Surrogate-model predictions

4H-SiC in P63mc, Cl interstitial next to a H_i interstitial
functional: estimated HSE06
pair binding energy (Cl_i(+1) + H_i(+1) → Cl_i–H_i(+2)): 0.27 eV

HfZrO4 in Pc, Mg atom at an interstitial site with charge 0, ordered ferroelectric
functional: ML-HSE06
migration barrier: 1.77 eV

bixbyite In2O3, Cr_i defect with the Na_i defect as its nearest neighbour
functional: estimated HSE06
remark: shallow levels aren't counted
E(+2/+1) − E_VBM: 2.12 eV

diamond cubic Si in Fd-3m, Pt substituting for Si directly beside Ru on the Si sublattice
functional: estimated HSE06
binding energy (positive if they attract) (Pt_Si(0) + Ru_Si(0) → Pt_Si–Ru_Si(0)): 1.35 eV

rutile SnO2, W on the Sn sublattice and the C-on-O substitution side by side
functional: ML-HSE06
binding energy of the pair in charge state +4: -0.78 eV

cubic Y2O3 in Ia-3, Li on Y's site next to interstitial C
functional: estimated HSE06
fixed-charge binding energy (q = +2): 4.33 eV

cubic GaAs, C on the As site next to Y replacing a Ga atom
functional: ML-estimated HSE06
equilibrium binding energy at the conduction band's bottom: 0.31 eV

monoclinic HfO2, first-neighbour pair formed by substitutional Ag on the Hf site and a single Te atom replacing O
functional: ML-HSE06
binding energy (positive if they attract) (Ag_Hf(-1) + Te_O(+4) → Ag_Hf–Te_O(+3)): 4.27 eV